Surrogate-model predictions for materials that may not exist (not first-principles results)

Q: What does ML-r2SCAN give for MoCo4Al3 [No. 139]?
A: The mean atomic volume is 12 Å³ per atom.